ML-r2SCAN gives BiGa2Y5 (space group I4/mcm) a 13 component of the elastic stiffness tensor in Voigt notation of 47 GPa.

ML-r2SCAN+U predicts that HfMnO3 (space group R-3) (T = 300 K) has a phonon thermal conductivity parallel to c of 5.8 W/mK.

ML-r2SCAN predicts that CdPtF6 (space group P-31c) has a vibrational free energy F_vib at T = 1000 K of -299 meV per atom.

ML-r2SCAN predicts that Sc2BaTe2 (space group Fddd) has an absorptive part of the interband relative permittivity at 1 eV of 12.5.

ML-r2SCAN+rVV10 with HSE06 band edges predicts that N replacing S in Rb2S2 (space group P-62m) (remark: further charges may be stable) has a (0/−) charge transition level below the CBM of 0.31 eV.

ML-r2SCAN+rVV10 gives a ZrS(001) [P4/nmm]/SrSn(010) [Cmcm] junction a work function difference (ZrS minus SrSn) of 1.33 eV.

ML-r2SCAN+U predicts that Fe3Cr2TiV6O24 (space group P1) has a gap to the next-higher conduction band in the same spin channel of 0.05 eV.

ML-r2SCAN gives CuNaBa2O8 (space group Pbca) a largest phonon band gap of 439 cm⁻¹.